Approximate values from a learned model for known or invented materials (not calculations):

formula & space group & case & functional & remark & result \\
\hline
amorphous Al₀.₇₁Si₀.₂₉OxNy (N/(N+O) = 0.12) & - & - & ML-r2SCAN+rVV10 & a learned potential made the glass & density 3.0 g/cm³ \\
P4/nmm BiOI(001) contacted by Cmcm TiSi₂(010) & - & - & ML-r2SCAN+rVV10 with HSE06 band edges & this method failed a lab check & electron barrier -0.7 eV \\
I4̄ Cu₂ZnSnS₄(100) contacted by Fm3̄m Au(100) & - & - & ML-r2SCAN+rVV10 with HSE06 band edges & this method failed a lab check & electron barrier 0.6 eV \\
BiHfO₂N & Pnma, orthorhombic & - & ML-r2SCAN & - & electronic permittivity by r2SCAN 7.1 \\
Y₂Ru₃PtSi₄ & P4̄m2, tetragonal & - & ML-r2SCAN & - & plasma frequency 4.2 eV \\
Cs₉LiGeP₈Pb & P1̄, triclinic & temperature: 300 & ML-r2SCAN+rVV10 & - & mean lattice thermal conductivity with one isotope of each element at 300 K by the Boltzmann equation in r2SCAN 0.3 W/(m K) \\
Al3O3(PO4) & R3m & (11-20) surface & ML-r2SCAN+U & - & ionization energy 7.4 eV \\
In₄SnSe₇ & Pmn2₁, orthorhombic & neutral missing selenium atom, Se-rich & ML-r2SCAN+rVV10 & - & formation energy 1.4 eV \\
amorphous TiO₂-HfO₂-WO₃ (19 mol% HfO₂ and 8 mol% WO₃, balance TiO₂) & - & - & ML-r2SCAN & a learned potential made the glass & static dielectric constant 26 \\
La₅Th₃Ge₆ & P1, triclinic & - & ML-r2SCAN & - & formation energy -0.9 eV/atom \\
ScIn₃O₃ & P3, trigonal & - & ML-r2SCAN & - & bulk modulus 46 GPa \\
LaₓY₁₋ₓScO₃ (x = 0.5)/BaGeO₃ heterojunction, strained to PrScO₃ (001) & - & - & an ML model of a dielectric-dependent hybrid with spin–orbit coupling & this method failed a lab check & hole barrier from the first layer into the second -0.1 eV \\
P-43m Cu3VS4(110) on I41/a SrMoO4(112) & - & - & ML-r2SCAN+rVV10 & this method failed a lab check & work of separation 0.8 J/m² \\
AlCr₂O₄(130) slab & Cmcm, orthorhombic & - & an ML model of the study of adsorption in HSE06 (starting from r2SCAN's structures) & - & adsorption energy of H by HSE06 -0.4 eV \\
Mg₂Ga₂WO₄(OH)₂Se₂ & P3m1, trigonal & - & ML-DD-RSH-CAM with spin-orbit coupling & - & estimated band gap 2.6 eV \\
ReN2 & Fd-3m & (210) surface & ML-PBEsol & - & surface energy 1.0 J/m2 \\
body-centered cubic molybdenum & - & dilute limit of Si doping & ML-r2SCAN & - & heat of solution from its element -0.5 eV \\
K₄HgCdAsP(011̄2) slab & R3m, rhombohedral & - & ML-RPBE & - & adsorption energy of CO by RPBE -0.3 eV \\
nickel dihydroxide & P2₁2₁2₁, orthorhombic & neutral missing oxygen atom, O-rich & ML-r2SCAN & - & formation energy 3.8 eV \\
P42/mnm RuO2(110) on I4/mmm NbPd3(001), fit 3 & - & - & ML-r2SCAN+rVV10 & this method failed a lab check & work of separation 4.1 J/m² \\
MgGa₂(0001) slab & P6/mmm, hexagonal & - & ML-r2SCAN & - & surface energy 0.6 J/m2 \\
Al₀.₈₇₅Ga₀.₁₂₅As₀.₅P₀.₅/Al₀.₆₈₇₅Ga₀.₃₁₂₅As₀.₆₈₇₅Sb₀.₃₁₂₅ heterojunction, strained to AlP (001) & - & - & ML-HSE06 with spin–orbit coupling & this method failed a lab check & hole barrier from the first layer into the second -1.1 eV \\
a-CaHfO₃ deposited on SiGe & - & - & ML-r2SCAN with hybrid band edges & a learned potential made the glass; this method failed a lab check & electron barrier 2.1 eV \\
Ti₃Ir/Ga₂AsP(001) interface & - & - & ML-r2SCAN & - & interface energy 0.0 J/m² \\
TaSbS(001) slab & P2₁/m, monoclinic & - & ML-RPBE & - & adsorption energy of OH by RPBE 0.3 eV \\
Ag₂CuPO₄ & Ima2, orthorhombic & - & ML-r2SCAN & - & static dielectric constant 11 \\
Th₃SiC & Cmcm, orthorhombic & - & ML-r2SCAN & - & plasma frequency 3.0 eV \\
amorphous SiO₂-SrO-Y₂O₃ (44.4 mol% SrO and 5.8 mol% Y₂O₃, balance SiO₂) & - & - & ML-r2SCAN & a learned potential made the glass & formation energy -3.2 eV/atom \\
Zr₅CuGe₃ & P6₃/mcm, hexagonal & copper–germanium anti-site defect pair, charge: 0 & ML-r2SCAN & - & energy to exchange two nearby atoms 1.1 eV \\
RuPS & P2₁/c, monoclinic & chlorine replacing sulfur & ML-DD-RSH-CAM & further charges may be stable & transition level above valence band (+1/0) 0.5 eV \\
PZT 20/80 & Cmm2, orthorhombic & aluminum replacing titanium & ML-r2SCAN with HSE06 band edges & further charges may be stable & transition level above valence band (0/-1) 0.2 eV \\
Y₆BSe₃S₂(201) slab & C2/m, monoclinic & - & ML-r2SCAN & - & work function 2.8 eV \\